Machine-learning estimates, not calculations

According to surrogate r²SCAN+rVV10, Pm-3m CoAl(111) on R3m GeTe(11-20) (remark: this method failed a lab check: work of separation) has a work of separation of 3.06 J m⁻².